Values estimated by a neural network for possibly hypothetical materials (not first-principles results):

ML-r2SCAN run on Ga2 Li1 Rh4 Sc1(12-38) surface (R-3m) finished: work function = 3.9 eV
ML-r2SCAN run on Ca6Ag5In (Cmmm), (001) surface finished: work function = 3.0 eV
ML-r2SCAN run on Sc2 W3(013) surface (Fddd) finished: work function = 3.7 eV
ML-r2SCAN run on N1 Re3 Zr2(11-20) surface (R-3) finished: work function = 4.0 eV